Surrogate-model predictions for materials that may not exist

Within ML-r²SCAN+U+rVV10, CoSeO4·5H2O in P-1 is found to have a ΔH_f of -1.06 eV/atom.

Within ML-r²SCAN+U, a (0001)-oriented surface of O3RhY in R-3, rhombohedral is found to have a VBM depth below vacuum of 4.10 eV.

Within ML-r²SCAN+rVV10, trigonal HfS2(0001) on an orthorhombic SrSnO3(001) substrate (remark: this method failed a lab check) is found to have a work of separation per unit area of 0.40 J/m2.

the Al0.5In0.5As–InP0.5As0.5 heterointerface on a (110) GaAs substrate was studied in ML-HSE06+SOC (remark: this method failed a lab check), where its E_c(InAs0.5P0.5) - E_c(In0.5Al0.5As) equals -0.38 eV.

Within an ML model of the study of adsorption in HSE06 (starting from r²SCAN's structures), the (110) surface of Sm3Bi6Ga2 in Im-3m is found to have a F adsorption energy (HSE06) of -1.77 eV.

the β-AlGa0.75In0.25O3–β-Ga0.5Al1.5O3 heterointerface on a (010) β-Al2O3 substrate was studied in an ML model of a dielectric-dependent hybrid+SOC (remark: this method failed a lab check), where its E_v(β-AlIn0.25Ga0.75O3) - E_v(β-Al1.5Ga0.5O3) equals 0.13 eV.

Within ML-r²SCAN, La3Ir on amorphous Al2O3 with 7 O/nm² between them (remark: a learned potential made the glass; this method failed a lab check) is found to have an effective metal work function of 3.18 eV.

Ba3NbSb3O in Pnma was studied in ML-r²SCAN and r²SCAN+rVV10, where its static ε_r equals 13.9.

A (130)-oriented surface of B4O12PrY3 in C2/c, monoclinic was studied in ML-r²SCAN, where its specific surface energy equals 1.03 J/m2.

Within ML-r²SCAN, a (110)-oriented surface of O8PbW2 in C2/c, monoclinic is found to have a VBM depth below vacuum of 9.02 eV.

Within ML-HSE06+SOC, In0.5625Ga0.4375As/In0.1875Al0.8125As on GaP(001) (remark: this method failed a lab check) is found to have an E_c(In0.1875Al0.8125As) - E_c(In0.5625Ga0.4375As) of 0.17 eV.

Within ML-HSE06, Ge0.21As0.38Te0.08Se0.33 glass (remark: a learned potential made the glass) is found to have an estimated energy gap excluding band tails of 1.77 eV.

CaMg2 in contact with GaP(001) was studied in ML-r²SCAN, where its interfacial energy equals -0.79 J/m2.

Within ML-r²SCAN, a (11-20)-oriented surface of Ga2NiO4 in R3m, rhombohedral is found to have a VBM depth below vacuum of 5.70 eV.

A (01-12)-oriented surface of Cs3O9PaU2 in P-3m1, trigonal was studied in ML-r²SCAN, where its specific surface energy equals 0.70 J/m2.

Within ML-r²SCAN, crystalline Zr3Nb on amorphous ZrO2 with 2 O/nm² between them (remark: a learned potential made the glass) is found to have a W_sep (unrelaxed) of 4.06 J/m2.